Formula & Method & Remark & φBp [eV] \\
\hline
ScIr on ZnS(110) & ML-r2SCAN with HSE06 band edges & this method failed a lab check & 2.35 \\